These calculated values have been blurred a little, so none is exact.

With exchange and correlation described by approximate r²SCAN, the diffusion activation energy Q for vacancy-assisted diffusion of substitutional Cr on Cu sites in cubic Cu (Fm3̄m, fcc) is about 2.05 eV.
At the approximate r²SCAN level, the Em (3D) for Ar migration by the interstitial mechanism in Y3Al5O12 (Ia-3d, garnet, charge 0) (remark: In r2SCAN a form with the displaced host atom further from the guest, or the host further rearranged, lies up to 0.5 eV below the lowest compact form) is 0.2 eV.
For the (0/-2) defect level above the top of the valence band of a complex of a Si atom occupying an Al lattice site and a Zn atom occupying an Al lattice site in α-Al₂O₃, approximate PBE0 yields about 7.41 eV.
Note on an InSe/SnS₂ van der Waals heterostructure (remark: this method failed a lab check: barrier for holes): ΔEv (bottom layer relative to the top layer) with approximate r2SCAN+rVV10 with HSE06 band edges is -1.1 eV.
